Estimated by a model fitted to DFT

Within surrogate HSE06, F at an O site next to Sc replacing an Y atom in bixbyite Y2O3 is found to have a binding energy for F_O(0) + Sc_Y(0) → F_O–Sc_Y(0) of 0.22 eV. Ni on Ti moving with a neighbouring V_Ti with charge +2 in rutile TiO2 was studied in surrogate r2SCAN, where its migration barrier equals 1.93 eV.